Output of a DFT surrogate for real and hypothetical materials (not first-principles results).

At the ML-r2SCAN+D3 level, S₇₅Sb₁₇Si₈ glass (remark: a learned potential made the glass) shows an estimated Eg (without band tails) of 1.78 eV.

At the ML-r2SCAN+D3 level, Si₄₁As₂₉Se₂₀S₁₀ glass (remark: a learned potential made the glass) shows an estimated Eg (without band tails) of 1.74 eV.

At the ML-HSE06 level, Se₇₂Te₂₈ glass (remark: a learned potential made the glass) shows an estimated Eg (without band tails) of 1.61 eV.

According to ML-HSE06, Y₀.₆₆Si₀.₃₄O₀.₉₄N₀.₄₉ glass (remark: a learned potential made the glass) has an estimated electronic band gap taking tail states into account of 3.97 eV.

According to ML-HSE06, amorphous Ge23Si16As13Te35Se13 (remark: a learned potential made the glass) has an estimated Eg (without band tails) of 1.57 eV.

According to ML-r2SCAN, Si₀.₆₄La₀.₃₆O₁.₃₇N₀.₃ glass (remark: a learned potential made the glass) has an estimated electronic band gap taking tail states into account of 3.58 eV.

According to ML-r2SCAN+D3, Se₆₀S₂₅Ge₁₅ glass (remark: a learned potential made the glass) has an estimated Eg (without band tails) of 1.91 eV.

According to ML-HSE06, amorphous Si78Sr16Ti6 oxide (remark: a learned potential made the glass) has an estimated electronic band gap taking tail states into account of 4.74 eV.

At the ML-HSE06 level, amorphous Si26As34Se40 (remark: a learned potential made the glass) shows an estimated Eg (without band tails) of 2.35 eV.

According to ML-HSE06, Te₄₆S₃₃Ga₁₂Si₉ glass (remark: a learned potential made the glass) has an estimated Eg (without band tails) of 1.57 eV.

According to ML-r2SCAN, SiO₂-TiO₂ glass (45 mol% TiO₂, balance SiO₂) (remark: a learned potential made the glass) has an estimated electronic band gap taking tail states into account of 3.25 eV.

According to ML-r2SCAN+D3, amorphous As26Sb9Se57Te8 (remark: a learned potential made the glass) has an estimated Eg (without band tails) of 1.46 eV.